ML estimates:

When a Cl substitutional on O (Cl<sub>O</sub>) in zirconium(IV) silicate (I4<sub>1</sub>/a) is calculated with ML-r²SCAN with HSE06 band edges (remark: further charges may be stable), the acceptor ionization energy (0/-) is 5.65 eV.

We ran ML-r²SCAN+rVV10 with HSE06 band edges on a Sb self-interstitial (Sb<sub>i</sub>) in Sr<sub>2</sub>ZnSb<sub>2</sub> (Cmc2<sub>1</sub>) (remark: further charges may be stable) and found that its acceptor ionization energy (0/-) is 0.33 eV.

We ran ML-DD-RSH-CAM on P on O's site in Y2O3 (Ia-3) (remark: further charges may be stable) and found that its acceptor ionization energy (0/-) is 4.39 eV.

We ran ML-r²SCAN with HSE06 band edges on an O substitutional on F (O<sub>F</sub>) in cryolite-type sodium hexafluoroscandate (remark: further charges may be stable) and found that its acceptor ionization energy (0/-) is 4.51 eV.

When B vacancy in Zn3BN3 (P63/m) is calculated with ML-r²SCAN with HSE06 band edges (remark: further charges may be stable), the acceptor ionization energy (0/-) is 1.67 eV.

We ran ML-r²SCAN with HSE06 band edges on an Ir vacancy (V<sub>Ir</sub>) in Ag<sub>15</sub>Au<sub>2</sub>Ir<sub>15</sub>S<sub>32</sub> (C2/m) (remark: further charges may be stable) and found that its acceptor ionization energy (0/-) is 0.44 eV.

When N on O's site in YOF (R-3m) is calculated with ML-r²SCAN with HSE06 band edges (remark: further charges may be stable), the acceptor ionization energy (0/-) is 2.44 eV.

When a Mg substitutional on In (Mg<sub>In</sub>) in InAlP<sub>2</sub> (I-42d) is calculated with ML-HSE06 (remark: further charges may be stable), the acceptor ionization energy (0/-) is 0.05 eV.

We ran ML-r²SCAN+rVV10 with HSE06 band edges on a Cl vacancy (V<sub>Cl</sub>) in Al<sub>3</sub>GaCl<sub>8</sub>F<sub>4</sub> (P2<sub>1</sub>/c) (remark: further charges may be stable) and found that its acceptor ionization energy (0/-) is 4.26 eV.

When an O substitutional on As (O<sub>As</sub>) in diarsenic trisulfide (P2<sub>1</sub>/c) is calculated with ML-HSE06 (remark: further charges may be stable), the acceptor ionization energy (0/-) is 1.30 eV.

We ran ML-r²SCAN with HSE06 band edges on an Al substitutional on Ge (Al<sub>Ge</sub>) in chalcopyrite BeGeP<sub>2</sub> (remark: further charges may be stable) and found that its acceptor ionization energy (0/-) is 0.05 eV.

We ran ML-r²SCAN with HSE06 band edges on Cl on Te's site in BeTe (P63mc) (remark: further charges may be stable) and found that its acceptor ionization energy (0/-) is 2.40 eV.

When a N substitutional on O (N<sub>O</sub>) in La<sub>3</sub>YO<sub>6</sub> (R-3) is calculated with ML-HSE06 (remark: further charges may be stable), the acceptor ionization energy (0/-) is 2.28 eV.

When N on S's site in P2S7 (P21/c) is calculated with ML-r²SCAN+rVV10 with HSE06 band edges (remark: further charges may be stable), the acceptor ionization energy (0/-) is 1.03 eV.

We ran ML-HSE06 on a Li substitutional on Mg (Li<sub>Mg</sub>) in Mg<sub>2</sub>ZnO<sub>3</sub> (Cmc2<sub>1</sub>) (remark: further charges may be stable) and found that its acceptor ionization energy (0/-) is 0.89 eV.

When a F substitutional on Se (F<sub>Se</sub>) in CuBSeS (Cc) is calculated with ML-r²SCAN with HSE06 band edges (remark: further charges may be stable), the acceptor ionization energy (0/-) is 1.63 eV.

We ran ML-HSE06 on a N substitutional on S (N<sub>S</sub>) in SrGaAlS<sub>4</sub> (P4/nbm) (remark: further charges may be stable) and found that its acceptor ionization energy (0/-) is 1.42 eV.

We ran ML-r²SCAN with HSE06 band edges on a N substitutional on O (N<sub>O</sub>) in Pb<sub>2</sub>NbO<sub>2</sub>(SeO<sub>3</sub>)<sub>2</sub>Cl (P2<sub>1</sub>) (remark: further charges may be stable) and found that its acceptor ionization energy (0/-) is 1.32 eV.

When a vanadium substitutional on S in Cu<sub>2</sub>Ga<sub>2</sub>SeS<sub>3</sub> (C2) is calculated with ML-DD-RSH-CAM (remark: further charges may be stable), the acceptor ionization energy (0/-) is 1.53 eV.

When an Ag-on-S antisite (Ag<sub>S</sub>) in AgGeBi<sub>3</sub>S<sub>6</sub> (P2<sub>1</sub>/c) is calculated with ML-HSE06 (remark: further charges may be stable), the acceptor ionization energy (0/-) is 1.09 eV.

We ran ML-r²SCAN+rVV10 with HSE06 band edges on a Sb substitutional on Se (Sb<sub>Se</sub>) in RbBi<sub>2</sub>Se<sub>3</sub>Cl (P2<sub>1</sub>/m) (remark: further charges may be stable) and found that its acceptor ionization energy (0/-) is 0.64 eV.

When a Sb substitutional on Te (Sb<sub>Te</sub>) in Mg<sub>2</sub>TeSe (I-42d) is calculated with ML-r²SCAN+rVV10 with HSE06 band edges (remark: further charges may be stable), the acceptor ionization energy (0/-) is 1.45 eV.

We ran ML-r²SCAN+rVV10 with HSE06 band edges on a H vacancy (V<sub>H</sub>) in C<sub>18</sub>H<sub>6</sub>F<sub>6</sub>S<sub>2</sub>O<sub>4</sub> (P2<sub>1</sub>/c) (remark: further charges may be stable) and found that its acceptor ionization energy (0/-) is 2.61 eV.

When an Al substitutional on Si (Al<sub>Si</sub>) in silicon(IV) sulfide (P2<sub>1</sub>/c) is calculated with ML-DD-RSH-CAM (remark: further charges may be stable), the acceptor ionization energy (0/-) is 1.24 eV.

When a Ni substitutional on Mg (Ni<sub>Mg</sub>) in MgZn<sub>2</sub>S<sub>3</sub> (Imm2) is calculated with ML-DD-RSH-CAM (remark: further charges may be stable), the acceptor ionization energy (0/-) is 3.40 eV.

When an Al-on-Li antisite (Al<sub>Li</sub>) in LiAl<sub>2</sub>PS<sub>2</sub> (Cmc2<sub>1</sub>) is calculated with ML-r²SCAN+rVV10 with HSE06 band edges (remark: further charges may be stable), the acceptor ionization energy (0/-) is 3.41 eV.

When a Ti substitutional on Nb (Ti<sub>Nb</sub>) in Ca<sub>3</sub>Al<sub>3</sub>NbSi<sub>2</sub>O<sub>14</sub> (P321) is calculated with ML-r²SCAN with HSE06 band edges (remark: further charges may be stable), the acceptor ionization energy (0/-) is 1.60 eV.

When a N substitutional on Se (N<sub>Se</sub>) in CsSnSe<sub>3</sub> (P-1) is calculated with ML-r²SCAN+rVV10 with HSE06 band edges (remark: further charges may be stable), the acceptor ionization energy (0/-) is 1.49 eV.

When a F vacancy (V<sub>F</sub>) in SrSnF<sub>4</sub> (P4/nmm) is calculated with ML-r²SCAN+rVV10 with HSE06 band edges (remark: further charges may be stable), the acceptor ionization energy (0/-) is 4.17 eV.

When P on B's site in SrGa2O(BO3)2 (R-3c) is calculated with ML-r²SCAN with HSE06 band edges (remark: further charges may be stable), the acceptor ionization energy (0/-) is 4.97 eV.

We ran ML-HSE06 on Se on F's site in BaZnAsF (P4/nmm) (remark: further charges may be stable) and found that its acceptor ionization energy (0/-) is 0.29 eV.

We ran ML-r²SCAN with HSE06 band edges on Zn vacancy in Zn2In2Se3S (C2) (remark: further charges may be stable) and found that its acceptor ionization energy (0/-) is 0.46 eV.